# Values estimated by a neural network for real and hypothetical materials (not calculations)

Crystal  Theory  ρ_mass [g/cm^3]
non-crystalline Se-Si-Te (24 at.% Si and 13 at.% Te, balance Se)  an ML model of a learned potential  3.57
amorphous Se42Ta40Al18 oxynitride with 17% N  an ML model of a learned potential  5.18
non-crystalline Se-As-Si (10 at.% As and 5 at.% Si, balance Se)  an ML model of a learned potential  3.97
non-crystalline TaTiSiON (11.5 at.% Ta, 11.5 at.% Ti, 10.9 at.% Si, 50.9 at.% O and 15.2 at.% N)  an ML model of a learned potential  4.93